Calculated results with some random noise added

Calculations on S on C's site next to Si on C's site in diamond with approximate HSE06 yield a transition level for +2/+1 relative to the VBM of 2.34 eV. Calculations on a Ga vacancy in wurtzite GaN with approximate HSE06 yield a position of the -2/-3 level above the VBM of 1.84 eV.